Estimates for ideal, clean interfaces

Task: estimate the surrogate r2SCAN+rVV10 result for W(110) on InTaO4(010) (wolframite structure) (remark: this method failed a lab check: a work of adhesion's change between two substrates).
Answer: ideal work of separation (W_sep) 2.28 J/m2

Task: estimate the surrogate r2SCAN+rVV10 result for a TiW(100) (Fd3̄m) [bcc (100)]/Zn(0001) (P6₃/mmc) junction.
Answer: separation work 3 J/m2

Q: What does surrogate r2SCAN+rVV10 give for a Co(110) (Fm3̄m)/TmAu(110) (Pm3̄m) junction?
A: The separation work is 3.51 J/m2.

Q: What does surrogate r2SCAN+rVV10 give for a BN(0001) (P6₃/mmc)/CdSe(111)A (F4̄3m) junction?
A: The separation work is 0.24 J/m2.

Task: estimate the surrogate r2SCAN+rVV10 result for a Pb(111) (Fm3̄m)/Nb₂AlC(0001) (P6₃/mmc) junction.
Answer: separation work 2.73 J/m2

Task: estimate the surrogate r2SCAN+rVV10 result for an YRh₂(100) (Fd3̄m)/K₃AuO(100) (Pm3̄m) junction (remark: this method failed a lab check: work of separation).
Answer: separation work 1.05 J/m2

Task: estimate the surrogate r2SCAN+rVV10 result for a HfO₂(100) (P4₂/nmc)/Sb₂TeSe₂(0001) (R3m) junction.
Answer: separation work 0.48 J/m2

Q: What does surrogate r2SCAN+rVV10 give for a KZnF₃(110) (Pm3̄m)/GaP(110) (F4̄3m) junction?
A: The separation work is 0.94 J/m2.

Task: estimate the surrogate r2SCAN+rVV10 result for a Ta(100) (Im3̄m)/Nb₅Si₃(100) (I4/mcm) junction.
Answer: separation work 4.44 J/m2

Task: estimate the surrogate r2SCAN+rVV10 result for a LuRh₂(110) (Fd3̄m)/CsO(010) (Immm) junction (remark: this method failed a lab check: work of separation).
Answer: separation work 1.21 J/m2

Q: What does surrogate r2SCAN+rVV10 give for an YGe₃(010) (Cmcm)/ScRh₃(100) (Pm3̄m) junction?
A: The separation work is 5.46 J/m2.

Task: estimate the surrogate r2SCAN+rVV10 result for Pm-3m LaPb3(110) on I4/mcm Nb5Si3(110).
Answer: separation work 2.49 J/m2

Task: estimate the surrogate r2SCAN+rVV10 result for a MoS₂(0001) (P6₃/mmc)/AgTcO₄(001) (I4₁/a) junction.
Answer: separation work 0.32 J/m2

Task: estimate the surrogate r2SCAN+rVV10 result for a BeS(110) (F4̄3m)/Rb₂PbCl₆(111) (Fm3̄m) junction.
Answer: separation work 0.21 J/m2

Task: estimate the surrogate r2SCAN+rVV10 result for a TiAl(001) (P4/mmm)/AgAlTe₂(103) (I4̄2d) junction (remark: this method failed a lab check: work of separation).
Answer: separation work 2.74 J/m2

Task: estimate the surrogate r2SCAN+rVV10 result for an YbIn(110) (Pm3̄m)/Al₆Ge₅(101̄1) (R3̄c) junction (remark: this method failed a lab check: work of separation).
Answer: separation work 1.86 J/m2

Task: estimate the surrogate r2SCAN+rVV10 result for an YbHg(111) (Pm3̄m)/V₂C(010) (Pbcn) junction.
Answer: separation work 2.54 J/m2

Q: What does surrogate r2SCAN+rVV10 give for a ZrB₁₂(100) (Fm3̄m)/SrTiN₂(001) (P4/nmm) junction (remark: this method failed a lab check: work of separation)?
A: The separation work is 2.54 J/m2.

Task: estimate the surrogate r2SCAN+rVV10 result for F-43m YPtSb(100) on C2/m Ga2O3(100).
Answer: separation work 0.71 J/m2

Task: estimate the surrogate r2SCAN+rVV10 result for a Pb(100) (Fm3̄m)/HfS₂(0001) (P3̄m1) junction (remark: this method failed a lab check: work of separation).
Answer: separation work 0.45 J/m2

Q: What does surrogate r2SCAN+rVV10 give for a LaCd(111) (Pm3̄m)/MoN(112̄0) (P6₃mc) junction?
A: The separation work is 2.98 J/m2.

Q: What does surrogate r2SCAN+rVV10 give for a CdS(111)A (F4̄3m)/CaAgAs(101̄0) (P6̄2m) junction?
A: The separation work is 1.26 J/m2.

Task: estimate the surrogate r2SCAN+rVV10 result for Ni(001) on LaPO4(010) (monazite structure) (remark: this method failed a lab check: a work of adhesion's change between two substrates).
Answer: ideal work of separation (W_sep) 0.81 J/m2

Q: What does surrogate r2SCAN+rVV10 give for Al(001)/scheelite-type BaWO₄(001) (remark: this method failed a lab check: a work of adhesion's change between two substrates)?
A: The ideal work of separation (W_sep) is 0.64 J/m2.